Approximate values from a learned model for known or invented materials (not simulated directly).

rhombohedral SnCr$_{2}$HfO$_{6}$ (No. 146) by ML-r2SCAN+U and HSE06 -> electronic dielectric constant 5.19
hexagonal K$_{6}$CdO$_{4}$ (No. 186) by ML-HSE06 -> electronic dielectric constant 2.96
Ba3Mn2SnO8 (P-3m1) by ML-HSE06 -> electronic dielectric constant 4.23
trigonal Li$_{2}$HfF$_{6}$ (No. 162) by ML-PBE0 -> electronic dielectric constant 2.11
PrCu3Fe4O12 (Im-3) by ML-HSE06 -> electronic dielectric constant 7.60
monoclinic MnAuO$_{4}$·H$_{2}$O (No. 15) by ML-r2SCAN+U and HSE06 -> electronic dielectric constant 4.79
tetragonal HfGeO$_{4}$ (No. 141) by ML-HSE06, on the structure from r2SCAN -> high-frequency dielectric constant (HSE06) 3.74
orthorhombic Gd(SO$_{3}$)Cl (No. 62) by ML-r2SCAN and HSE06 -> electronic dielectric constant 2.87
triclinic Cu$_{3}$TaO$_{2}$Se$_{2}$ (No. 2) by ML-HSE06 -> electronic dielectric constant 6.46
Ca2SeO (P-6m2) by ML-r2SCAN -> ε$_{∞}$ (r2SCAN) 4.51
monoclinic Na$_{2}$In$_{2}$As$_{2}$O (No. 5) by ML-r2SCAN -> ε$_{∞}$ (r2SCAN) 7.78
orthorhombic ZrO(SO$_{4}$) (No. 62) by ML-HSE06 -> electronic dielectric constant 2.88
CuNb2O6 (P21/c) by ML-HSE06 -> electronic dielectric constant 4.96
MnSb2Se4 (C2/m) by ML-r2SCAN+rVV10 and PBEsol+U -> electronic dielectric constant 13.7
MgBe2Al2N4 (P-3m1) by ML-HSE06 -> electronic dielectric constant 4.33
orthorhombic LaYMgO$_{4}$ (No. 57) by ML-r2SCAN -> ε$_{∞}$ (r2SCAN) 4.08